Na3AsS4 (space group I-43m), S monovacancy (V_S) by ML-DD-RSH-CAM (remark: further charges may be stable) => E(+1/0) - E_VBM 1.28 eV
Al6CaSrO11 (space group P2_13) by ML-DFT (r2SCAN) => predicted electronic band gap 4.82 eV
AlCuGaZr (space group P6_3mc) by ML-DFT (r2SCAN) => shear modulus 78 GPa
RhTe/4H-SiC(000-1) metal-semiconductor junction by ML-r2SCAN with HSE06 band edges (remark: this method failed a lab check) => electron injection barrier 1.47 eV
RhTe2/1L Bi2Te3 contact by ML-r2SCAN+rVV10 with HSE06 band edges (remark: this method failed a lab check) => electron injection barrier -0.23 eV
Mn5KI12 (space group C2/m) by ML-hybrid DFT (HSE06) => predicted electronic band gap 0.00 eV
Pb2AlZr5 (space group I4/mcm), Al–Pb exchange defect, charge: 0 by ML-DFT (r2SCAN) => close anti-site pair energy 0.59 eV
AlCo3Te2 (space group P6_3/mmc) by ML-DFT (r2SCAN) => shear modulus 19.6 GPa
PtMgF6 (space group C2/m) by ML-hybrid DFT (HSE06) => predicted electronic band gap 4.60 eV
La2Te3 (space group R-3m), vacancy-mediated La self-diffusion, ion charge: 3, path: the easiest by ML-r2SCAN+rVV10 on a learned potential's paths => activation barrier for hopping 1.33 eV
Hg3Y3RbFr2Se9 (space group Cmcm) by ML-r2SCAN+rVV10 => electron effective mass 0.28 m₀
La6IO12 (space group R-3), substitutional C impurity at the O site (C_O) by ML-hybrid DFT (HSE06) (remark: further charges may be stable) => E(+1/0) - E_VBM 1.12 eV
amorphous Al37Ta30As18Mg15 oxide by ML-DFT (r2SCAN) (remark: a learned potential made the glass) => energy of formation (E_form) -2.84 eV per atom
HfPb3O5 (space group P2_1/c) by ML-r2SCAN+rVV10 => predicted electronic band gap 2.48 eV
Y4TeSeS2 (space group P2/m), (001) surface by ML-RPBE => adsorption energy of atomic hydrogen at the GGA-RPBE level -0.78 eV
TiB2 on In2AsP(001) by ML-DFT (r2SCAN) => interface energy 1.99 J/m²
melt-quenched amorphous 60.1ZnO·22.4In2O3·11.9Al2O3·5.6Ga2O3 by ML-DFT (r2SCAN) (remark: a learned potential made the glass) => static k value 13.0
AlGaAs2 (space group I-42d), antisite Al on the Ga sublattice (Al_Ga), growth conditions giving the lowest defect formation energy by ML-r2SCAN with HSE06 band edges (remark: further charges may be stable) => formation energy ΔE_f with the Fermi level at the center of the bandgap -0.01 eV
Os2AlPd(1 1 0) slab (space group Fm-3m) by ML-DFT (r2SCAN) => work function Φ 4.98 eV
SnCs2Te4 (space group Pnma) by ML-r2SCAN+rVV10 => electron effective mass 0.46 m₀
GaCd2TlTe4(1 1 0) slab (space group I-42m), from the bulk band edges by ML-hybrid DFT (HSE06) => IP 5.17 eV
Si0.28125Ge0.71875/Si0.96875Ge0.03125 heterojunction on a (001) Hg0.6875Zn0.3125S substrate by ML-HSE06+SOC (remark: this method failed a lab check) => CBM of Si0.96875Ge0.03125 relative to Si0.28125Ge0.71875 -0.50 eV
Tl2HgBr (space group Cmcm) by ML-hybrid DFT (HSE06) => predicted electronic band gap 0.00 eV
SnTa3 (space group Pm-3n) by ML-DFT (r2SCAN) => electrical resistivity at 300 K 147 μΩ cm
Na2La2H17Rh3 (space group P2/m) by ML-DFT (r2SCAN) => electron effective mass 0.89 m₀
NbMg2Li3O6(1 0 3) slab (space group Fddd), from the bulk band edges by ML-DFT (r2SCAN) => IP 6.22 eV
Sr0.5Ca0.5TiO3/BaZr0.5Ge0.5O3 heterojunction on a (001) Sr0.5Ca0.5HfO3 substrate by an ML model of a dielectric-dependent hybrid+SOC (remark: this method failed a lab check) => VBM of Sr0.5Ca0.5TiO3 relative to BaZr0.5Ge0.5O3 0.57 eV
W2VTiC4 (space group R-3m), C–Ti exchange defect, charge: 0 by ML-DFT (r2SCAN) => close anti-site pair energy 11.36 eV
C19H15NOS2 (space group P2_1) by ML-r2SCAN+rVV10 => shear modulus 4.87 GPa
GaMg2AgTe4(1 2 0) slab (space group Pmn2_1) by ML-r2SCAN+rVV10 => γ_surf 0.38 J/m²
LaSiN2 (space group I-43m) by ML-hybrid DFT (HSE06) => high-frequency relative permittivity 8.2
Y6GaSi12Ag2Pt9 (space group P-4m2) by ML-DFT (r2SCAN) => predicted electronic band gap 0.00 eV